Mn₃SiO₄F₂ [No. 62]
functional: ML-r²SCAN+U
energy of formation: -2.7 eV per atom

P6/mmm YbSi2(11-21) on C2/m As2Te3(001)
functional: ML-r²SCAN+rVV10 with HSE06 band edges
remark: this method failed a lab check
electron barrier: 0.2 eV

Sr3Sb14 [P21/c], at 300 K
functional: ML-DFT (r2SCAN)
isotopically pure lattice thermal conductivity: 0.4 W/(m K)

Sr₃Ge₂O₇ [No. 139], (001) surface
functional: ML-r²SCAN+rVV10
surface energy: 0.8 J/m²

amorphous sodium-antimony-selenium (40 at.% Na, 44 at.% Sb and 16 at.% Se)
functional: ML-r²SCAN+rVV10
remark: a learned potential made the glass
Young's modulus: 27 GPa

Mo₂O₃(AsO₄)₂ [No. 62], Hᵢ
functional: ML-hybrid DFT (HSE06)
remark: further charges may be stable
transition level above valence band (+1/0): 3.0 eV

C₃H₁₁NO₇P₂Zn [No. 2]
functional: ML-r²SCAN+rVV10
mean electron mass: 0.8 electron masses

Ga₂Cu₂O₃ [No. 194]
functional: ML-r²SCAN+rVV10
estimated band gap: 0.0 eV

RbI(100)/In₂O₃(110) stack
functional: ML-r²SCAN+rVV10 with HSE06 band edges
valence offset (film less substrate): 0.3 eV

BaZrSe₂S [No. 123]
functional: ML-r²SCAN+rVV10
bulk modulus: 71 GPa

amorphous silicon-carbon-oxygen (69 at.% Si, 25 at.% C and 6 at.% O, density 2.517 g/cm³)
functional: ML-r²SCAN+rVV10
remark: a learned potential made the glass
Young's modulus: 160 GPa

C₁₅H₁₄Cl₂N₂O₂ [No. 2]
functional: ML-hybrid DFT (HSE06)
estimated band gap: 3.7 eV

SrCa₂Ge₆S₁₂ [No. 13]
functional: ML-r²SCAN+rVV10
mean electron mass: 0.9 electron masses

MgF₂(100) (rutile type)/Tl(0001) interface
functional: ML-r²SCAN+rVV10
remark: this method failed a lab check
work of separation: 0.2 J/m²

Y₉Mg₃Cu₆Pd₂ [No. 123]
functional: ML-DFT (r2SCAN)
energy of formation: -0.3 eV per atom

Tb/AlGaN₂(0001) stack
functional: ML-r²SCAN with HSE06 band edges
remark: this method failed a lab check; 4f levels left out
electron barrier: 1.0 eV

Gd2Zn2O5 [P1]
functional: ML-hybrid DFT (HSE06)
estimated band gap: 3.5 eV

PbSnO₃–K₀.₅Na₀.₅SbO₃ heterointerface, pseudomorphic on KNbO₃(001)
functional: an ML model of a dielectric-dependent hybrid + spin-orbit coupling
remark: this method failed a lab check
hole barrier from the first layer into the second: 0.9 eV

MgS–In₀.₆₂₅Al₀.₃₇₅As₀.₁₂₅P₀.₈₇₅ heterointerface, pseudomorphic on GaAs(001)
functional: ML-HSE06 + spin-orbit coupling
remark: this method failed a lab check
electron barrier from the first layer into the second: -0.3 eV

Pd₃Ta/Al₂O₃ interface, with 2 interfacial O atoms per nm²
functional: ML-DFT (r2SCAN)
remark: a learned potential made the glass
unrelaxed work of separation: 2.1 J/m²

Lu₂Cr₃O₁₂ [No. 113]
functional: ML-DFT (r2SCAN)
hole mass: 18 m_e

Rb₆Tl₂Po₃Cl₆F₁₈ [No. 5]
functional: ML-r²SCAN+rVV10
energy of formation: -2.3 eV per atom

Y₀.₅Bi₀.₅Al₀.₇₅Sc₀.₂₅O₃–Ba₀.₅Pb₀.₅Zr₀.₅Ge₀.₅O₃ heterointerface, pseudomorphic on LSAT(001)
functional: an ML model of a dielectric-dependent hybrid + spin-orbit coupling
remark: this method failed a lab check
hole barrier from the first layer into the second: 0.3 eV

ReMgAu [No. 129]
functional: ML-DFT (r2SCAN)
plasma frequency: 4.5 eV

In2GeSe [I-42d], N on Ge's site, in the growth that favours it most
functional: ML-r²SCAN+rVV10 with HSE06 band edges
remark: further charges may be stable
formation energy with Fermi level in mid gap: 1.3 eV

Sr₃Sc₄O₉ [No. 148]
functional: ML-DFT (r2SCAN)
mean linear thermal expansion at 300 K: 9 ppm/K

In4Si2TeS [I-42d]
functional: ML-r²SCAN, without spin-orbit coupling, over all directions
mean electron mass: 0.08 electron masses

Cd solute in Al at 550 K
functional: ML-DFT (r2SCAN)
free energy of segregation to grain boundaries: -0.4 eV

AlV₁₂GaRh₂ [No. 31]
functional: ML-DFT (r2SCAN)
shear modulus: 84 GPa

Na3Li2AlSi2O8 [Cmce]
functional: ML-DFT (r2SCAN)
hole mass: 8 m_e

amorphous Ta-Al-Si-O (cation ratio Ta:Al:Si = 63:20:17)
functional: ML-DFT (r2SCAN)
remark: a learned potential made the glass
static dielectric constant: 12

LaNbO₄ (lanthanum niobate) [No. 15]
functional: ML-DFT (r2SCAN)
electronic permittivity by r2SCAN: 4.5